Surrogate-model predictions

o-HfO2 in Pca21, 1NN complex of W substituting for Hf with Ca occupying one Hf site by ML-estimated HSE06 (remark: shallow levels aren't counted) => transition level above valence band (-1/-2) 3.89 eV